Output of a DFT surrogate for known or invented materials:

compound; theory; remark; formation energy [eV atom⁻¹]
melt-quenched amorphous Hf0.61Al0.2Si0.19O0.797N0.735; ML-r2SCAN+rVV10; a learned potential made the glass; -2.50
amorphous Ba41Ge35In24 oxide; ML-r2SCAN+rVV10; a learned potential made the glass; -2.31
melt-quenched amorphous (BaO)0.51(ZrO2)0.49; ML-r2SCAN+rVV10; a learned potential made the glass; -3.43
a-Fe67Ti11P22; ML-DFT-r2SCAN; a learned potential made the glass; -0.24
melt-quenched amorphous Sc58Si35N7 (density 2.321 g/cm³); ML-r2SCAN+rVV10; a learned potential made the glass; -0.70
amorphous Si83B14H3 at 2.364 g/cm³; ML-r2SCAN+rVV10; a learned potential made the glass; 0.30
melt-quenched amorphous Si15B85 (at.%); ML-DFT-r2SCAN; a learned potential made the glass; 0.14
melt-quenched amorphous Si21As23Te56; ML-r2SCAN+rVV10; a learned potential made the glass; 0.06
amorphous Ta58Ti40Nb2 oxide; ML-r2SCAN+rVV10; a learned potential made the glass; -3.11
melt-quenched amorphous Ga32Ge5Si2Se61; ML-r2SCAN+rVV10; a learned potential made the glass; -0.51
amorphous Si39Al33Ca28 oxynitride with 12% N; ML-r2SCAN+rVV10; a learned potential made the glass; -2.95
amorphous La58Ta42 oxide; ML-r2SCAN+rVV10; a learned potential made the glass; -3.51
melt-quenched amorphous Si72N28 (at.%, density 2.462 g/cm³); ML-r2SCAN+rVV10; a learned potential made the glass; -0.32
melt-quenched amorphous Zr16B23P61; ML-DFT-r2SCAN; a learned potential made the glass; -0.39
amorphous Ge11Ga6S39Te44; ML-r2SCAN+rVV10; a learned potential made the glass; -0.11
melt-quenched amorphous Sb71Se29; ML-r2SCAN+rVV10; a learned potential made the glass; 0.00
melt-quenched amorphous Si82O8H10 (density 2.176 g/cm³); ML-r2SCAN+rVV10; a learned potential made the glass; -0.10
melt-quenched amorphous Al0.59Si0.37Ba0.04O1.496N0.113; ML-r2SCAN+rVV10; a learned potential made the glass; -2.96
melt-quenched amorphous Mo29Si71 (density 2.184 g/cm³); ML-r2SCAN+rVV10; a learned potential made the glass; 0.15
melt-quenched amorphous Ge65Si5Se30; ML-r2SCAN+rVV10; a learned potential made the glass; 0.01
melt-quenched amorphous Sr9Ge3Te88; ML-r2SCAN+rVV10; a learned potential made the glass; -0.07
melt-quenched amorphous Fe28B16P56; ML-DFT-r2SCAN; a learned potential made the glass; -0.13
amorphous Ge28As11Se53S8; ML-r2SCAN+rVV10; a learned potential made the glass; -0.16
a-Fe37Al27Co18Zr18; ML-DFT-r2SCAN; a learned potential made the glass; -0.12
melt-quenched amorphous Ta48Ag23Te29; ML-r2SCAN+rVV10; a learned potential made the glass; 0.07
melt-quenched amorphous Ga36Si26Se38; ML-r2SCAN+rVV10; a learned potential made the glass; -0.30
amorphous Zn41Si32W27 oxide; ML-r2SCAN+rVV10; a learned potential made the glass; -2.29
melt-quenched amorphous (B2O3)0.68(Al2O3)0.17(La2O3)0.15; ML-r2SCAN+rVV10; a learned potential made the glass; -2.88
melt-quenched amorphous Ga43Ge21As36; ML-r2SCAN+rVV10; a learned potential made the glass; -0.09
a-W72Hf22Cr6; ML-DFT-r2SCAN; a learned potential made the glass; 0.33
melt-quenched amorphous Ge29As31Se40; ML-r2SCAN+rVV10; a learned potential made the glass; -0.06
amorphous In22Zn10Se68; ML-r2SCAN+rVV10; a learned potential made the glass; -0.43